{"compound": "HfZrGa2", "space_group": "Amm2", "method": "ML-r²SCAN", "energy of formation [eV/atom]": -0.67}
{"compound": "lutetium niobate (LuNbO₄)", "space_group": "C2/c, monoclinic", "system": "Lu vacancy defect", "method": "ML-r²SCAN with HSE06 band edges", "remark": "further charges may be stable", "transition level above valence band (+1/0) [eV]": 1.15}
{"compound": "ZnSe₀.₂₅Te₀.₇₅/ZnS₀.₃₁₂₅Te₀.₆₈₇₅ heterojunction, (110) orientation, at the in-plane lattice constant of GaAs", "method": "ML-HSE06 + spin-orbit coupling", "remark": "this method failed a lab check", "electron barrier from the first layer into the second [eV]": -0.05}
{"compound": "LaCuGe₆", "space_group": "P4/mmm, tetragonal", "system": "(112) face", "method": "ML-r²SCAN", "surface energy [J/m2]": 0.57}
{"compound": "GeCo2SiO4", "space_group": "Cmmm", "system": "at 300 K", "method": "ML-r²SCAN+U", "isotopically pure lattice thermal conductivity [W/(m K)]": 6.3}
{"compound": "MgMnSc4S8", "space_group": "R3m", "system": "V on Sc's site", "method": "ML-r²SCAN+rVV10 with HSE06 band edges", "remark": "further charges may be stable", "transition level above valence band (+1/0) [eV]": 0.59}
{"compound": "amorphous 35.2Al₂O₃·24.8K₂O·40SiO₂", "method": "ML-r²SCAN+rVV10", "remark": "a learned potential made the glass", "Young's modulus [GPa]": 54}
{"compound": "amorphous Si60Y27Al13 oxynitride with 37% N", "method": "ML-HSE06", "remark": "a learned potential made the glass", "estimated gap with tail states [eV]": 4.46}
{"compound": "MnZn₄", "space_group": "Fmmm, orthorhombic", "system": "(001) face", "method": "ML-RPBE", "adsorption energy of H by RPBE [eV]": 0.10}
{"compound": "P63mc CdSe(10-10) on Fm-3m PbS(110), fit 2", "method": "ML-r²SCAN+rVV10", "remark": "this method failed a lab check", "work of separation [J/m²]": 0.52}
{"compound": "Co₅₅Ta₁₆P₂₉ metallic glass", "method": "ML-r²SCAN", "remark": "a learned potential made the glass; the modulus is about 15% above a fully relaxed glass's", "Young's modulus [GPa]": 186}
{"compound": "AgIrVS₄", "space_group": "Imma, orthorhombic", "method": "ML-r²SCAN", "energy of formation [eV/atom]": -0.68}
{"compound": "NiTe₂/ML Bi₂Se₃ junction", "method": "ML-r²SCAN+rVV10", "unrelaxed work of separation [J/m²]": 0.29}
{"compound": "Ba₃SeS₂", "space_group": "C2/c, monoclinic", "method": "ML-r²SCAN+rVV10", "energy of formation [eV/atom]": -2.43}
{"compound": "Cs₂Ba₂SbP", "space_group": "Cmm2, orthorhombic", "method": "ML-r²SCAN+rVV10", "mean electron mass [m_e]": 0.37}
{"compound": "amorphous Si68P15La12Zn5 oxide", "method": "ML-r²SCAN+rVV10", "remark": "a learned potential made the glass", "Young's modulus [GPa]": 60}